Estimated by a model fitted to DFT

Pnma PdGe(111) on Fm-3m La(111) by ML-r2SCAN+rVV10 -> work of separation 2.98 J/m2
BaS3 (100) [P-42_1m] covered by WTe2 (001) [Pmn2_1] by ML-r2SCAN+rVV10 (remark: this method failed a lab check: work of separation) -> work of separation 0.28 J/m2
I41/amd Mo2N(001) on Fm-3m KCl(100) by ML-r2SCAN+rVV10 (remark: this method failed a lab check: work of separation) -> work of separation 0.62 J/m2
BaMoO3 (100) [Pm-3m] covered by NbIr (100) [P4/mmm] by ML-r2SCAN+rVV10 -> work of separation 3.9 J/m2
Pnnm CaBr2(010) on P-4m2 CdZnTe2(100) [zincblende (110)] by ML-r2SCAN+rVV10 -> work of separation 0.64 J/m2
CuBS2 (103) [I-42d] covered by LiTl (110) [Pm-3m] by ML-r2SCAN+rVV10 (remark: this method failed a lab check: work of separation) -> work of separation 0.96 J/m2
Ce (111) in contact with B-terminated aluminium diboride-structured ScB2 (0001) by ML-r2SCAN+rVV10 (remark: this method has passed no lab check, and failed one on pairs that react) -> work of separation 5.7 J/m2
P6/mmm ScB2(11-20) on I4/mmm Gd2BiO2(001) by ML-r2SCAN+rVV10 -> work of separation 2.35 J/m2
GeO2 (110) [P4_2/mnm] covered by La2O2Te (103) [I4/mmm] by ML-r2SCAN+rVV10 -> work of separation 1.05 J/m2
SiC2N4 (111) [Pn-3m] covered by RuB2 (100) [Pmmn] by ML-r2SCAN+rVV10 (remark: this method failed a lab check: work of separation) -> work of separation 1.47 J/m2
P63/mmc Ti3SiC2(10-12) on I-42d AgGaSe2(101) by ML-r2SCAN+rVV10 (remark: this method failed a lab check: work of separation) -> work of separation 1.55 J/m2
Ga2Te5 (121) [I4/m] covered by SiSe2 (110) [Ibam] by ML-r2SCAN+rVV10 -> work of separation 0.22 J/m2
P63/mmc TaS2(0001) on Cmcm CaTi2O4(001) by ML-r2SCAN+rVV10 -> work of separation 2.12 J/m2
P6/mmm FeSn(10-10) on P-3m1 Sm2O2S(0001) by ML-r2SCAN+rVV10 (remark: this method failed a lab check: work of separation) -> work of separation 1.23 J/m2
ZrW2 (111) [Fd-3m] covered by AlTi4N3 (0001) [P6_3/mmc] by ML-r2SCAN+rVV10 -> work of separation 5.3 J/m2
CuAu(101) on ZrO2(100) (polar orthorhombic hafnia structure) by ML-r2SCAN+rVV10 (remark: this method failed a lab check: a work of adhesion's change between two substrates) -> work of separation 0.92 J/m2
V3S (110) [I-42m] covered by Mo3Si (100) [Pm-3n] by ML-r2SCAN+rVV10 -> work of separation 3.73 J/m2
ZnTe (110) [F-43m] covered by AlB2 (10-11) [P6/mmm] by ML-r2SCAN+rVV10 (remark: this method failed a lab check: work of separation) -> work of separation 0.54 J/m2
LaOS (201) [Cmce] covered by GeO2 (100) [P4_2/mnm] by ML-r2SCAN+rVV10 -> work of separation 0.94 J/m2
ScNbO4 (110) [P2/c] covered by NdAlO3 (10-14) [R-3c] by ML-r2SCAN+rVV10 -> work of separation 2.14 J/m2
CuPd (110) in contact with orthorhombic perovskite-structured CaTiO3 (001) by ML-r2SCAN+rVV10 (remark: this method failed a lab check: a work of adhesion's change between two substrates) -> work of separation 1.17 J/m2
SrMoO4 (112) [I4_1/a] covered by AlP (110) [F-43m] by ML-r2SCAN+rVV10 -> work of separation 0.73 J/m2
AgMg(110) on BeAl2O4(101) (olivine structure) by ML-r2SCAN+rVV10 (remark: this method failed a lab check: a work of adhesion's change between two substrates) -> work of separation 1.39 J/m2
YPO4 (110) [I4_1/amd] covered by Ca4Bi2O (001) [I4/mmm] by ML-r2SCAN+rVV10 -> work of separation 0.5 J/m2
ThRh3 (100) [Pm-3m] covered by Cr2AlC (0001) [P6_3/mmc] by ML-r2SCAN+rVV10 -> work of separation 5.83 J/m2
Pt2Ge3 (100) [Pnma] covered by CoSi (111) [P2_13] by ML-r2SCAN+rVV10 -> work of separation 3.56 J/m2
CdS (100) [F-43m] covered by FeNi (100) [P4/mmm] by ML-r2SCAN+rVV10 (remark: this method failed a lab check: work of separation) -> work of separation 2.01 J/m2
MnTiO3 (01-12) [R-3] covered by AlInN2 (100) [Pmc2_1] [wurtzite (11-20)] by ML-r2SCAN+rVV10 -> work of separation 3.13 J/m2
BaBiO3 (10-1) [C2/m] covered by TaB2 (10-11) [P6/mmm] by ML-r2SCAN+rVV10 (remark: this method failed a lab check: work of separation) -> work of separation 2.92 J/m2
NiSi3P4 (100) [I-42m] covered by LaSb (100) [Fm-3m] by ML-r2SCAN+rVV10 (remark: this method failed a lab check: work of separation) -> work of separation 0.99 J/m2
YVO4 (100) [I4_1/amd] covered by Ac (111) [Fm-3m] by ML-r2SCAN+rVV10 (remark: this method failed a lab check: work of separation) -> work of separation 1.67 J/m2
Pb (110) [Fm-3m] covered by Nb5Te4 (100) [I4/m] by ML-r2SCAN+rVV10 -> work of separation 0.47 J/m2